All results below come from a machine-learned surrogate that estimates what the named method would give; none is a calculation or measurement. Some random noise has been added.

For the binding energy of the complex (neutral defects, isolated defects minus complex) for a sulfur-site vacancy next to an interstitial copper atom in 2H-MoS2 (No. 194), the ML-estimated HSE value is 0.9 eV.
ML-estimated r²SCAN puts the work of adhesion (energy per area to part the interface into relaxed surfaces, leaving the impurity where the energy is lower) for Cu(111) on rutile-type MgF$_2$(100) with 2.4e14 B atoms per square centimetre where the two meet (remark: not checked against measurements) at 0.2 J m⁻².
Entry for the interface between In(101) and Al-terminated 211 MAX-type Ta$_2$AlC(0001) containing a sheet density of 1.4e15 Cl atoms per cm² (remark: not checked against measurements): ML-estimated r²SCAN relaxed work of adhesion = 0.8 J m⁻².
ML-estimated HSE predicts the incremental interstitial binding energy for the Na_i defect trapped by the vacancy-centred Bi2V cluster in diamond-cubic Ge (remark: all defects neutral) to be 0.7 eV.
The table lists the ML-estimated r²SCAN+rVV10 impurity-modified work of separation for an interface holding 12.8 atoms/nm² of C between Pd(111) and ZrO$_2$($\bar{1}$11) (baddeleyite type) (remark: this method failed a lab check: a work of adhesion's change between two substrates) as about 1.00 J m⁻².
For a system consisting of the copper-silver pair (Cu(Ge)–Ag(i)) in Ge, the ML-estimated HSE pair binding energy (neutral defects, energy cost of separating the pair) is 1.2 eV.
Evaluating the binding energy of the complex for neutral defects (positive means attraction) for the Mo_i–Ni_i pair in tetragonal strontium titanate (I4/mcm, No. 140) with ML-estimated HSE gives 0.58 eV.
Checked the ML-estimated HSE neutral-pair binding energy for MoSe$_2$ monolayer containing one Mg atom in place of a host Mo atom and an adsorbed Cr atom as nearest neighbours and got 2.17 eV.
The E_bind (neutral pair from neutral constituents, isolated defects minus complex) for Al on B's site next to P on B's site in cubic BAs (F-43m), according to ML-estimated HSE, is about 0.9 eV.
We report the ML-estimated r²SCAN interfacial segregation energy (energy at the preferred interface site, taking the semiconductor interior as zero) for the N interstitial at the interface of Si(111) with an overlayer of Lu (remark: an idealized interface) as -2.1 eV.
The predicted best-site segregation energy (interface minus semiconductor interior) for one Zn atom in place of a host Si atom sitting between the LaIr$_2$ film and the SiGe(001) surface (remark: an idealized interface), using ML-estimated r²SCAN, is about -1.2 eV.
